Rough figures, taken from calculations and perturbed at random.

In this work, the ΔΦ_Bn for the P_Si defect coordinated to 1 Co and 3 Si at site 1 in plane 1 of Si/a-Co0.50Si0.50 junction sample 2 at the approximate HSE06 (Ansatz, unrelaxed, k points: 2, spin: True) level is -0.36 eV.
The predicted ΔΦ_Bn for the P_Si defect coordinated to 1 Ni and 4 Si at site 4 in plane 2 of Si/a-Ni0.50Si0.50 junction sample 2, using approximate HSE06 with spin–orbit coupling, is about -0.24 eV.
When the In impurity occupying Si site 3 in atomic plane 2 of an amorphous Ni0.50(Si,Ge)0.50 contact to Si0.5Ge0.5 (sample 3, neighbouring atoms: 2 Ni, 2 Ge and 2 Si) is treated with approximate r2SCAN (VASP, relaxed), the ΔΦ_Bn is about 0.07 eV.
For the P_Si defect coordinated to 1 Ni and 4 Si at site 4 in plane 2 of Si/a-Ni0.50Si0.50 junction sample 2, approximate HSE06 with spin–orbit coupling gives the ΔΦ_Bn as -0.3 eV.
Next is the Sb-on-Si defect in atomic layer 3 (site 4, next to 4 Si atoms) of the Si/amorphous Ti0.50Si0.50 junction, sample 14, where approximate HSE06 (VASP, unrelaxed, k points: 2, spin orbit: False) puts the ΔΦ_Bn at about -0.32 eV.
System: B for Si in plane 3 (site 1, with 4 Si as neighbours) at a contact of amorphous Ti0.50Si0.50 on Si, sample 26; functional: approximate r2SCAN (Ansatz, on VASP's structure); ΔΦ_Bn: 0.4 eV.
This section concerns the Sb_Si defect coordinated to 2 Ti and 3 Si at site 4 in plane 2 of Si/a-Ti0.50Si0.50 junction sample 23, whose ΔΦ_Bn in approximate r2SCAN (Ansatz, unrelaxed) is about -0.2 eV.
For the ΔΦ_Bn of the tin impurity replacing silicon at film site 1, surrounded by 4 Si atoms, in sample 3 of an amorphous Ti0.33Si0.67 contact to silicon, approximate r2SCAN (VASP, relaxed) yields 0.03 eV.
For the Se dopant occupying void site 1, surrounded by 1 Ti, 3 Ge and 3 Si atoms, in the film of amorphous-Ti0.50(Si,Ge)0.50-on-Si0.5Ge0.5 contact sample 19, the approximate r2SCAN (VASP, relaxed) ΔΦ_Bn is about 0.2 eV.
The table lists the approximate r2SCAN (VASP, relaxed) ΔΦ_Bn for Sb for Si in the film (site 4, with 8 Ti and 1 Si as neighbours) at a contact of amorphous Ti0.50Si0.50 on Si, sample 23 as about 0.10 eV.
The approximate r2SCAN (VASP, relaxed) number for the ΔΦ_Bn of substitutional C on Si site 1 (2 Ge and 2 Si neighbors) in layer 2 of the a-Ti0.50(Si,Ge)0.50/Si0.5Ge0.5 interface (sample 17) is about 0.02 eV.
For P_Si on the film side of the a-Ti0.50(Si,Ge)0.50/Si0.5Ge0.5 contact (wide sample 3, site 19, neighbors: 7 Ti + 1 Ge + 1 Si), the ΔΦ_Bn expected from approximate HSE06 (VASP, unrelaxed) is about 0.03 eV.
According to approximate r2SCAN (Ansatz, on VASP's structure), the ΔΦ_Bn for P substituting for Si in the film (site 1, 2 Ge and 2 Si neighbors) of the amorphous Ti0.50(Si,Ge)0.50/Si0.5Ge0.5 contact (sample 11) equals -0.01 eV.
